Estimated by a model fitted to DFT

We ran estimated HSE06 on a single Lu atom replacing In immediately neighbouring a single W atom replacing Ga in In0.5Ga0.5As, with In and Ga in alternate (001) planes (the real alloy is mostly random) (remark: shallow levels aren't counted) and found that its transition level above valence band (+2/+1) is 0.21 eV.
We ran ML-HSE06 on the Al_Si-Mn_i pair in β-SiC and found that its binding energy of the complex formed via Al_Si(-1) + Mn_i(+2) → Al_Si–Mn_i(+1) is 1.48 eV.
We ran surrogate HSE06 on La substituting for Si paired with Sn substituting for Si in beta-Si3N4 (P63/m) and found that its charge-conserving binding energy for La_Si(0) + Sn_Si(0) → La_Si–Sn_Si(0) is 0.17 eV.
When a Ti_Hf substitution beside As replacing a Hf atom in monoclinic HfO2 is calculated with ML-estimated HSE06, the pair binding energy at total charge +2 is 0.25 eV.
When Mg on Ga's site next to Nb on In's site in InGaZnO4 (P2/m) (an ordered alloy) is calculated with ML-predicted HSE06, the complex binding energy for total charge +1 is 0.7 eV.
When La on the Zr site next to a Li atom at an interstitial site in monoclinic ZrO2 is calculated with ML-predicted HSE06 (remark: shallow levels aren't counted), the CBM-referenced depth of ε(+1/0) is 4.61 eV.
When S on O's site next to Ti on Al's site in theta-Al2O3 (C2/m) is calculated with ML-estimated HSE06, the binding energy of the pair in charge state +3 is -0.97 eV.
We ran ML-predicted HSE06 on Zr replacing a B atom beside substitutional Al on the B sublattice in hexagonal BN and found that its E_B (neutral) is 0.58 eV.
When I migration by the vacancy mechanism in Ga2O3 (C2/m) (β-phase, on O's site, paired with a vacancy of O, charge +3) is calculated with ML-HSE06, the diffusion barrier is 2.57 eV.
We ran ML-predicted HSE06 on Se occupying one O site and Ga substituting for Si on neighbouring sites in α-quartz SiO2 (remark: shallow levels aren't counted) and found that its transition level above valence band (+3/+1) is 0.91 eV.
We ran estimated HSE06 on the nearest-neighbour configuration of Ba substituting for Ga and S on the N sublattice in wurtzite GaN and found that its charge-neutral pair binding energy is 2.73 eV.
We ran ML-predicted HSE06 on a nearest-neighbor pair of a vacant Zr site and Be replacing a Hf atom in HfZrO4 (Pc) (an ordered alloy) (remark: shallow levels aren't counted) and found that its ε(-1/-2) referenced to the valence band edge is 1.65 eV.
We ran ML-predicted HSE06 on a complex of a B_In substitution and B at an In site in bixbyite In2O3 and found that its neutral binding energy is 0.19 eV.
When the nearest-neighbour pair of a single Cr interstitial and a vacancy left by a missing Si atom in silicon is calculated with ML-predicted HSE06, the charge-conserving binding energy for v_Si(-2) + Cr_i(+1) → v_Si–Cr_i(-1) is 2.68 eV.
We ran ML-predicted HSE06 on a Si_Sc substitution beside phosphorus replacing an oxygen atom in bixbyite Sc2O3 and found that its binding energy (positive if they attract) (between neutral defects) is 4.25 eV.
When Se on As's site next to a vacancy of As in zinc-blende GaAs is calculated with surrogate HSE06 (remark: shallow levels aren't counted), the E_C − ε(+2/0) is 0.87 eV.
When the 1NN complex of As substituting for Ti with interstitial Cr in tetragonal SrTiO3 (I4/mcm) is calculated with surrogate HSE06, the binding energy for As_Ti(+1) + Cr_i(+1) → As_Ti–Cr_i(+2) is 0.15 eV.
When Be on Mo's site next to Ge on Mo's site in bulk 2H-MoS2 is calculated with estimated HSE06 (remark: shallow levels aren't counted), the position of the -1/-2 level above the VBM is 0.46 eV.
When a Be_Al substitution next to I replacing a N atom in w-AlN is calculated with surrogate HSE06, the charge-conserving binding energy for Be_Al(-1) + I_N(+2) → Be_Al–I_N(+1) is 2.41 eV.
We ran ML-HSE06 on a complex of Be substituting for Y and a Cu_i interstitial in bixbyite Y2O3 (remark: shallow levels aren't counted) and found that its position of the 0/-1 level above the VBM is 4.93 eV.
When Ge in place of one Ti atom paired with Mg at a Ti site in anatase (TiO2) is calculated with surrogate HSE06 (remark: shallow levels aren't counted), the transition level above valence band (0/-2) is 1.22 eV.
We ran estimated HSE06 on the first-neighbour pair formed by the Y-on-La substitution and substitutional Cl on the O site in hexagonal La2O3 and found that its binding energy of the complex formed via Cl_O(+3) + Y_La(0) → Cl_O–Y_La(+3) is 0.42 eV.
When S in interstitial configuration [0] in ZnTe (F-43m) (zinc-blende) is calculated with ML-predicted r2SCAN, the migration barrier is 0.63 eV.
When the nearest-neighbour pair of C on the Si sublattice and the Li interstitial in SiGe, ordered as zinc blende (the real alloy is random) is calculated with estimated HSE06 (remark: shallow levels aren't counted), the ε(+1/-1) referenced to the valence band edge is 1.09 eV.